Estimated by a model fitted to DFT

## Ir(001) in contact with calcite-type MgCO3(10−14)
ML-predicted r2SCAN+rVV10 results
remark: this method failed a lab check: a work of adhesion's change between two substrates
interfacial work of separation: 0.6 J/m2

## InBi(001) deposited on Pb(110)
ML-predicted r2SCAN+rVV10 results
interfacial work of separation: 0.6 J/m2

## Ni3Sn4(001) deposited on Sr(10-10)
ML-predicted r2SCAN+rVV10 results
interfacial work of separation: 1.7 J/m2

## Mg2Si(110) deposited on SrTiO3(110)
ML-predicted r2SCAN+rVV10 results
interfacial work of separation: 1.5 J/m2

## Ti3InN(100) deposited on CsICl2(11-20)
ML-predicted r2SCAN+rVV10 results
remark: this method failed a lab check: work of separation
interfacial work of separation: 1.4 J/m2

## SiTe2(0001) deposited on BaSe(100)
ML-predicted r2SCAN+rVV10 results
remark: this method failed a lab check: work of separation
interfacial work of separation: 0.4 J/m2

## Ni3Sn4(20-1) deposited on V3S(101)
ML-predicted r2SCAN+rVV10 results
interfacial work of separation: 2.8 J/m2

## RuO2(110) deposited on cubic CdSe(100)
ML-predicted r2SCAN+rVV10 results
remark: this method failed a lab check: work of separation
interfacial work of separation: 1.2 J/m2

## CuS2(100) deposited on Ba4As2O(001)
ML-predicted r2SCAN+rVV10 results
remark: this method failed a lab check: work of separation
interfacial work of separation: 0.9 J/m2

## Mo(110) deposited on CdP2(100)
ML-predicted r2SCAN+rVV10 results
remark: this method failed a lab check: work of separation
interfacial work of separation: 2.2 J/m2

## Mo5Si3(110) deposited on WN(0001)
ML-predicted r2SCAN+rVV10 results
interfacial work of separation: 5.9 J/m2

## I4/mcm BaTe2(112) on Pna21 MgSiN2(100)
ML-predicted r2SCAN+rVV10 results
interfacial work of separation: 1.1 J/m2